| Compound | Symmetry | Case | Theory | Result |
|---|---|---|---|---|
| Y4Lu9Be2Si9 | Amm2, no. 38 | - | ML-DFT-r2SCAN | predicted band gap 0.00 eV |
| Bi2Mo2O9 | Pbcn, no. 60 | Bi–Mo exchange defect, charge: 0 | ML-DFT-r2SCAN | energy to exchange two nearby atoms 2.92 eV |